| formula | method | remark | volumetric mass density [g/cm3] |
|---|---|---|---|
| a-P51Ga8Se32Te9 | ML-r²SCAN+rVV10 | a learned potential made the glass | 3.80 |